Estimates, from a fitted model

compound | ML-estimated band gap [eV]
Na₀.₅Sn₀.₂Ge₀.₈Pb₁.₇₅Se₄ 1.30
La₄HgAs₄S 0.48
KYTe₃O₈ 3.67
La3W(FO2)3 3.94
potassium nickel cadmium phosphide K₄Ni₀.₂₅Cd₀.₇₅P₂ 0.98
CsTl₀.₈₄Cl₂.₉₄I₀.₀₆ 2.47
W0.98Mo0.02S2O9 4.00
zinc nickel oxide Zn₀.₀₆Ni₀.₉₄O 3.87
aluminum gallium oxide Al₁.₆Ga₀.₄O₃ 7.46
CeMoIO₄ 2.05
sodium zinc zirconium oxide Na₂ZnZrO₄ 4.61
Pnma N₀.₉₅O₀.₀₅H₄CdCl₃ 4.89
rubidium potassium cadmium chloride Rb₂K₂CdCl₆ 5.49
Na0.6K1.4S5 2.44
YMnAs₅O₁₀ 3.01
barium copper tin telluride BaCu₂SnTe₄ 0.85
Cs8Al4Cd2SnSe14 2.47
neodymium hafnium cadmium selenide Nd₆Hf₃Cd₂Se₁₇ 1.16
EuMg₂As₀.₁Bi₁.₉ 0.28
GeCl₂ 4.09
strontium mercury selenide Sr₂HgSe₃ 1.99
Ba2YAlS5 3.49
RbDy₀.₉Sb₀.₁S₂ 3.22
lanthanum thulium oxide La₀.₉₃Tm₀.₀₇O₁.₈₅ 4.59
Sc(CuS)₃ 1.14
neodymium yttrium gallium oxide Nd₀.₀₂Y₂.₉₈Ga₅O₁₂ (Ia-3d) 5.01
Mg₀.₃₄Mn₀.₆₆GeN₂ 2.69
CoSn3P2.25As0.75 0.38
Li₆.₄₃PS₄.₂O₁.₀₅Br₀.₅₇ 4.27
Rb₃Ta₂AsSe₁₁ 1.53
copper zirconium sulfide Cu₄Zr₃S₁₄ 1.61
Rb(SbS₂)₂ 1.95